Estimated by a model fitted to DFT

At the ML-HSE06 level, the 1NN complex of Sn occupying one Al site with the Al vacancy in α-Al2O3 (remark: shallow levels aren't counted) shows a -2/-4 level below the conduction band minimum of 1.17 eV.

At the surrogate HSE06 level, the 1NN complex of Be occupying one Si site with the Ca_Si substitutional defect in α-quartz SiO2 (remark: shallow levels aren't counted) shows a transition level below conduction band (+1/0) of 6.66 eV.

According to surrogate HSE06, the P_Ga-Mn_i complex in CuAu-I ordered InGaAs2 (an ordered alloy) (remark: shallow levels aren't counted) has a distance of the +1/0 level below the conduction band of 0.06 eV.

At the ML-estimated HSE06 level, In on Ga's site next to interstitial Mn in wurtzite GaN (remark: shallow levels aren't counted) shows a transition level below conduction band (+1/0) of 0.89 eV.